silicon nitride (space group Fd3̄m), N-site C (C_N) by ML-r2SCAN with HSE06 band edges (remark: further charges may be stable) => transition level ε(0/-) measured from the VBM 1.84 eV
KLiBe₄SiGeAs₆ (space group P1̄), Si-site N (N_Si) by ML-r2SCAN with HSE06 band edges (remark: further charges may be stable) => transition level ε(0/-) measured from the VBM 0.49 eV
Ga8B6O19 (space group C2/m), Mg on B's site by ML-DD-RSH-CAM (remark: further charges may be stable) => transition level ε(0/-) measured from the VBM 2.17 eV
CaY₂S₄ (space group Cmcm), S-site F (F_S) by ML-r2SCAN+rVV10 with HSE06 band edges (remark: further charges may be stable) => transition level ε(0/-) measured from the VBM 2.59 eV
YBiO₃ (space group R3c), Bi monovacancy (V_Bi) by ML-r2SCAN with HSE06 band edges (remark: further charges may be stable) => transition level ε(0/-) measured from the VBM 1.07 eV
Cu₂SiTe₃ (space group Cc), antisite Te on the Si sublattice (Te_Si) by ML-r2SCAN+rVV10 with HSE06 band edges (remark: further charges may be stable) => transition level ε(0/-) measured from the VBM 0.45 eV
yttrium gallium garnet (Y₃Ga₅O₁₂), O-site N (N_O) by ML-r2SCAN with HSE06 band edges (remark: further charges may be stable) => transition level ε(0/-) measured from the VBM 2.59 eV
rubidium hydrosulfide (space group P2₁/m), S-site N (N_S) by ML-r2SCAN with HSE06 band edges (remark: further charges may be stable) => transition level ε(0/-) measured from the VBM 2.75 eV
Sr₃Al₃Ge₂SbO₁₄ (space group P321), Sb-site Si (Si_Sb) by ML-HSE06 (remark: further charges may be stable) => transition level ε(0/-) measured from the VBM 1.62 eV
NaCaSbTe₃ (space group Cm), Te-site N (N_Te) by ML-r2SCAN+rVV10 with HSE06 band edges (remark: further charges may be stable) => transition level ε(0/-) measured from the VBM 0.02 eV
KAuIn₂S₄ (space group P3̄m1), antisite S on the Au sublattice (S_Au) by ML-HSE06 (remark: further charges may be stable) => transition level ε(0/-) measured from the VBM 1.07 eV
InGa₇O₁₂ (space group P1̄), O-site N (N_O) by ML-r2SCAN with HSE06 band edges (remark: further charges may be stable) => transition level ε(0/-) measured from the VBM 1.82 eV